{"formula": "Ba3Cu2In9", "sg": "Immm", "xc": "ML-r2SCAN", "plasma energy ħω_p [eV]": 3.33}
{"formula": "Al₅C₃N (0001) covered by SrMg₂Sb₂ (101̄1)", "xc": "ML-r2SCAN+rVV10 with HSE06 band edges", "valence-band offset (SrMg₂Sb₂ minus Al₅C₃N) [eV]": 1.28}
{"formula": "cubic NbIn₄", "sg": "Im3̄m", "xc": "ML-r2SCAN", "ΔEf [eV atom⁻¹]": -0.06}
{"formula": "Cu with Tl in solid solution (750 K)", "xc": "ML-r2SCAN", "ΔG_seg at grain boundaries [eV]": -0.73}